Surrogate-model predictions

## rutile (TiO2), complex of an aluminum atom occupying a titanium site and a phosphorus atom occupying an oxygen site
surrogate HSE06 results
binding energy for all-neutral constituents: 2.33 eV

## 2H-MoS2 (space group P63/mmc), complex of Cl at a S site and Zr replacing a Mo atom
surrogate HSE06 results
pair binding energy at total charge -1: 1.27 eV

## monoclinic HfO2 (space group P21/c), Re occupying one Hf site and one La atom in place of a host Hf atom on neighbouring sites
surrogate HSE06 results
binding energy for La_Hf(-1) + Re_Hf(0) → La_Hf–Re_Hf(-1): 0.21 eV

## germanium, Al_Ge-Zn_Ge pair
ML-predicted HSE06 results
fixed-charge binding energy for Al_Ge(-1) + Zn_Ge(-2) + 2 h⁺ → Al_Ge–Zn_Ge(-1): -0.13 eV

## CuAu-type InGaAs2, lanthanum substituting for indium paired with zinc replacing an indium atom, an ordered alloy
ML-HSE06 results
binding energy (positive if they attract) (La_In(0) + Zn_In(-1) → La_In–Zn_In(-1)): 0.06 eV

## cubic BN, one Al atom in place of a host B atom immediately neighbouring Hf occupying one B site
ML-HSE06 results
complex binding energy with E_F at mid-gap: -0.08 eV

## diamond (C), nearest-neighbour configuration of the Mg_C substitutional defect and one N atom in an interstitial position
ML-HSE06 results
binding energy of the neutral pair: 4.26 eV

## zinc-blende SiGe, Zn on Ge's site next to interstitial O, an ordered alloy
surrogate HSE06 results
defect-pair binding energy for Zn_Ge(-2) + O_i(0) + 2 h⁺ → Zn_Ge–O_i(0): 0.26 eV

## InGaZnO4 (space group P2/m), Sn_Ga-Ta_Zn complex, an ordered alloy
ML-predicted HSE06 results
binding energy when E_F lies at the valence band's top: -0.86 eV

## bixbyite In2O3, O monovacancy and interstitial Li on neighbouring sites
ML-estimated HSE06 results
reaction energy gain for v_O(+1) + Li_i(+1) + e⁻ → v_O–Li_i(+1): -0.02 eV

## ZrSiO4 (space group I41/amd), Sn on Zr's site next to Ta on Zr's site
ML-estimated HSE06 results
charge-conserving binding energy for Sn_Zr(0) + Ta_Zr(+1) → Sn_Zr–Ta_Zr(+1): 0.02 eV

## α-Al2O3, substitutional Ga on the Al site immediately neighbouring the Li interstitial
ML-predicted HSE06 results
binding energy evaluated at the conduction band's bottom: 0.93 eV

## orthorhombic Si2N2O, complex of Mg at a Si site and Sn in place of one Si atom
estimated HSE06 results
binding energy of the complex formed via Mg_Si(-2) + Sn_Si(-2) → Mg_Si–Sn_Si(-4): -1.62 eV

## rutile SnO2, nearest-neighbor pair of a missing oxygen atom and barium substituting for tin
surrogate HSE06 results
binding energy in the neutral charge state: 5.34 eV

## silicon, Ag on Si's site next to B on Si's site
ML-predicted HSE06 results
complex binding energy for total charge -1: 0.27 eV

## HfZrO4 (space group Pc), Si_Hf-Fe_i complex, an ordered alloy
surrogate HSE06 results
binding energy in the neutral charge state: 1 eV

## wurtzite ZnO (space group P63mc), gallium in place of one zinc atom next to zinc substituting for oxygen
ML-predicted HSE06 results
binding energy with pair and constituents neutral: 0.58 eV

## beta-Ga2O3 (space group C2/m), lithium replacing a gallium atom paired with substitutional oxygen on the gallium sublattice
ML-HSE06 results
binding energy when E_F lies at the conduction band's bottom: -0.2 eV

## 2H-WSe2, O at a Se site next to Ti at a W site
ML-predicted HSE06 results
binding energy (positive if they attract) (Fermi level at the conduction band's bottom): 0.32 eV

## rock-salt MgO, single Re atom replacing Mg directly beside interstitial H
estimated HSE06 results
binding energy for Re_Mg(0) + H_i(-1) → Re_Mg–H_i(-1): 1.11 eV

## bulk 2H-WS2, V_W defect paired with F at an interstitial site at nearest-neighbour distance
ML-predicted HSE06 results
pair binding energy at total charge -2: 0.31 eV

## 4H-SiC (space group P63mc), complex of Be on the C site and Ga replacing a Si atom
estimated HSE06 results
complex binding energy, Be_C(+1) + Ga_Si(-1) → Be_C–Ga_Si(0): 1.27 eV

## hexagonal GaN, complex of a Ti_Ga substitution and a Mn interstitial
ML-HSE06 results
binding energy of the +3 complex: -0.82 eV

## rhombohedral LaAlO3, first-neighbour pair formed by a single S atom replacing O and Mg substituting for Al
surrogate HSE06 results
binding energy (positive if they attract) (Mg_Al(-1) + S_O(+6) → Mg_Al–S_O(+5)): 1.64 eV

## rutile GeO2 (space group P42/mnm), Ag_Ge-Si_Ge complex
ML-predicted HSE06 results
pair binding energy (Ag_Ge(+1) + Si_Ge(0) → Ag_Ge–Si_Ge(+1)): 0.33 eV

## monoclinic ZrO2, Cl on O's site next to P on Zr's site
ML-estimated HSE06 results
complex binding energy for total charge +2: 1.06 eV

## cubic Y2O3 (space group Ia-3), Si on the Y sublattice next to one La atom in place of a host Y atom
ML-estimated HSE06 results
binding energy associated with La_Y(0) + Si_Y(-1) → La_Y–Si_Y(-1): 0.23 eV

## zinc-blende CdTe, N-on-Te substitution and Ta at a site normally held by Cd on neighbouring sites
ML-estimated HSE06 results
neutral binding energy: 2.05 eV

## cubic BAs (space group F-43m), Si_B substitutional defect in the first coordination shell of the Mo-on-B substitution
ML-estimated HSE06 results
binding energy of the +2 complex: -0.27 eV

## CaF2 (space group Fm-3m), Al at a site normally held by Ca in the first coordination shell of an extra Li atom between lattice sites
estimated HSE06 results
binding energy (positive if they attract) (between neutral defects): 1.88 eV

## wurtzite AlN (space group P63mc), N on the Al site paired with a Si atom occupying a N site
ML-estimated HSE06 results
association energy for N_Al(+2) + Si_N(+1) → N_Al–Si_N(+3): 3.51 eV

## α-quartz SiO2, Li_i interstitial beside a P_O substitution
ML-estimated HSE06 results
binding energy of the complex formed via P_O(+2) + Li_i(+1) → P_O–Li_i(+3): -1.04 eV